Machine-learning estimates for materials that may not exist (not simulated directly):

Formula  Symmetry  Functional  Electron effective mass along the c axis [m₀]
Cs3NaCr2O8  P-3m1  ML-r2SCAN meta-GGA  10.8
NaCd2Nb5O15  P4bm  ML-r2SCAN meta-GGA  1.09
Rb2Bi2US6  C2/m  ML-r2SCAN+rVV10  24.5
K4SnO3  Pbca  ML-r2SCAN meta-GGA  2.27
KCsSnF6  P-31c  ML-r2SCAN meta-GGA  0.70
Li2BaSnO4  I-42m  ML-r2SCAN meta-GGA  0.47
DyAlO3  P-31m  ML-r2SCAN meta-GGA  0.92
Ca4Ta2O9  P21/c  ML-r2SCAN meta-GGA  1.28
LaB3Ti3O12  Pc  ML-r2SCAN meta-GGA  4.4
K2Na3U2TlBr12  P21/c  ML-r2SCAN+U  9.7
Ag2Mg2AlV3O12  Cc  ML-r2SCAN meta-GGA  6.1
RbLaCdGe6S18  Pm  ML-r2SCAN+rVV10  1.46
RbNa2GaV2O8  P-3  ML-r2SCAN+U  15.0
SnCrO4  Pnma  ML-r2SCAN meta-GGA  7.2
Be2V2O7  C2/c  ML-r2SCAN meta-GGA  2.65
BaSnP2  P4/mbm  ML-r2SCAN+rVV10  0.34
YInH6  R3  ML-r2SCAN meta-GGA  0.69
HgMgTe2  I-42d  ML-r2SCAN+rVV10  0.134
Sr3CaZn2Co2O8  R-3  ML-r2SCAN+U  0.49
KCoS2  R-3m  ML-r2SCAN+U  0.98
Ge2IF3  C2/m  ML-r2SCAN+rVV10  0.78
RbIn(SO4)2  R-3  ML-r2SCAN meta-GGA  0.80
Rb2CaH4  I4/mmm  ML-r2SCAN meta-GGA  1.83
KSn2Se4  Cm  ML-r2SCAN meta-GGA  0.60
SrBiO2Cl  Cmcm  ML-r2SCAN meta-GGA  0.60
CaPuCl6  P-6  ML-r2SCAN+rVV10  7.9
BaMnLa2Br6  R3  ML-r2SCAN+U+rVV10  12.4
Sr2GeSe3  C2/c  ML-r2SCAN+rVV10  0.58
GaAlBr4  Pnna  ML-r2SCAN+rVV10  1.40
Ca2HoTl2SF11  Pnma  ML-r2SCAN+rVV10  1.55
CaB5O7F3  Cmc21  ML-r2SCAN meta-GGA  0.57
SrMgTe2  Pmmn  ML-r2SCAN+rVV10  0.59